Ag₂CaGeS₄ (101̄0) surface (P3₁21, trigonal), from the bulk band edges by ML-HSE06 → ionization potential 6.02 eV
GeTi₇O₁₆ (P1, triclinic) by ML-r2SCAN → energy of formation -3.10 eV per atom
I-42d AgAlS2(101) on Pnma NiSi(001) by ML-r2SCAN+rVV10 (remark: this method failed a lab check) → work of separation 1.48 J/m²
La0.5Bi0.5InO3/SrHfO3 on BaTiO3(001) by an ML model of a dielectric-dependent hybrid with spin–orbit coupling (remark: this method failed a lab check) → hole barrier from the first layer into the second 1.21 eV
Si₃₁MoTe₈Se₂₄ (Cm, monoclinic) by ML-r2SCAN+rVV10 → predicted band gap 0.17 eV
CaFeMoPtF12 (R-3) by ML-r2SCAN → hole mass 17.7 m_e
interface between TaMo and HfSiO₄ by ML-r2SCAN (remark: a learned potential made the glass; this method failed a lab check) → effective work function 4.14 eV
YSrKSi₂O₇ (Fmm2, orthorhombic) by ML-r2SCAN → mean electron mass 0.50 electron masses
amorphous La45W28Hf27 oxide by ML-r2SCAN+rVV10 (remark: a learned potential made the glass) → formation energy -3.28 eV/atom
melt-quenched amorphous aluminum tantalum oxide (Ta/(Al+Ta) = 0.19) by an ML model of a learned potential → density 4.26 g/cm³
Zn2Ga2Al3 (P-1) by ML-r2SCAN → shear modulus 18.4 GPa
SrCa2LaRh (P4/mmm) by ML-r2SCAN → shear modulus 16.3 GPa
lanthanum chloride (Cmcm, orthorhombic) by ML-r2SCAN → bulk modulus 27.8 GPa
PdY₄SeS₂ (P2/m, monoclinic) by ML-r2SCAN → shear modulus 41.2 GPa
CaFeTeO6 (P312) by ML-r2SCAN+U and HSE06 → electronic permittivity 4.47
orthorhombic SrHfO₃ (010) with a NaCl-type NaH (100) overlayer by ML-r2SCAN+rVV10 with HSE06 band edges → valence offset (film less substrate) 0.75 eV
VRuAl₂O₆ (R32, rhombohedral) by ML-r2SCAN+U (remark: without LO-TO splitting) → top optical phonon 738 cm⁻¹
rock-salt MgO (100) covered by rhombohedral CdCN₂ (011̄2), lattice match 2 by ML-r2SCAN+rVV10 (remark: this method failed a lab check) → work of separation 0.62 J/m²
ScB₂/InAlAs₂ (110) interface by ML-r2SCAN with HSE06 band edges (remark: this method failed a lab check) → electron barrier 0.49 eV
IrRh₂La (101̄1) surface (R3̄m, rhombohedral) by ML-r2SCAN → adsorption energy of H by r2SCAN -0.84 eV
Pt₅Ga₃/diamond (111) interface by ML-r2SCAN with HSE06 band edges (remark: this method failed a lab check) → electron barrier 4.36 eV
CuGa₁₀Sc₃Ba₃ (Cccm, orthorhombic) by ML-r2SCAN → bulk modulus 55 GPa
AlAsS4 (I-4) by ML-HSEsol → static permittivity 7.0
Cu₂₇Se₂₀ (R3m, rhombohedral) by ML-r2SCAN+rVV10 → predicted band gap 0.00 eV
Fe₄GaY₄LaO₁₅ (P2₁/m, monoclinic) by ML-HSE06 → electronic permittivity 4.71
CuZrGaS3 (Cm) by ML-r2SCAN → mean lattice thermal conductivity with one isotope of each element at 300 K by the Boltzmann equation in r2SCAN 2.08 W/(m K)
amorphous Ni37Al25W38 by ML-r2SCAN (remark: a learned potential made the glass) → formation energy 0.00 eV/atom
AgOsP₂O₈ (112̄) surface (C2/m, monoclinic) by ML-r2SCAN → ionization potential 6.92 eV
aluminum, dilute-limit Mg incorporation by ML-r2SCAN → heat of solution from its element 0.29 eV
Os₃Mo (0001) surface (P6₃/mmc, hexagonal) by ML-r2SCAN → adsorption energy of S by r2SCAN -2.78 eV
Au(111) on SrO-ended SrTiO3(001) (cubic perovskite structure) by ML-r2SCAN+rVV10 with HSE06 band edges → electron barrier 2.28 eV
IrPtGe (Pnma, orthorhombic), neutral v_Pt, Pt-rich conditions by ML-r2SCAN → defect formation energy 0.58 eV